Surrogate-model predictions

Compound & Symmetry & Case & Method & Migration barrier [eV] \\
\hline
ZnO & P63mc & Te migration by the vacancy mechanism, wurtzite, on O's site, paired with a vacancy of O, charge 0 & estimated r2SCAN & 2.88 \\
orthorhombic disilicon dinitride oxide & Cmc2$_{1}$ & interstitial Sn (Sn$_\text{i}$) diffusion, neutral charge state & estimated HSE06 & 0.79 \\
anatase titania & I4$_{1}$/amd & interstitial Mo (Mo$_\text{i}$) diffusion, 2+ charge state & ML-predicted r2SCAN & 1.48 \\
zinc-blende boron nitride & F$\bar{4}$3m & interstitial Pt (Pt$_\text{i}$) diffusion, 1+ charge state & estimated HSE06 & 1.29 \\
bixbyite indium sesquioxide & Ia$\bar{3}$ & Ga–vacancy pair moving on the In sublattice, 3- charge state & surrogate r2SCAN & 2.13 \\
ordered crystalline indium gallium zinc oxide & P2/m & interstitial Se (Se$_\text{i}$) diffusion, 2+ charge state & ML-estimated HSE06 & 1.27 \\
ordered zinc-blende In$_{0.5}$Ga$_{0.5}$As & P$\bar{4}$m2 & interstitial Co (Co$_\text{i}$) diffusion, 3+ charge state & surrogate r2SCAN & 0.8 \\
BAs & F-43m & Ge migration by the interstitial mechanism, zinc-blende, charge +4 & ML-predicted HSE06 & 2.78 \\